Q: What does ML-r2SCAN give for C$_8$H$_2$O$_4$I$_4$ in P2$_1$/c, monoclinic?
A: The non-SOC r2SCAN band gap is 2.52 eV.

Q: What does ML-r2SCAN give for CaCu(HF$_2$)F$_4$ in P$\bar{1}$, triclinic?
A: The non-SOC r2SCAN band gap is 1.69 eV.

Task: estimate the ML-r2SCAN result for Ba2PH in P4/nmm.
Answer: non-SOC r2SCAN band gap 1.12 eV

Task: estimate the ML-r2SCAN result for H$_8$C$_2$S$_7$N$_4$ in C2/c, monoclinic.
Answer: non-SOC r2SCAN band gap 2.78 eV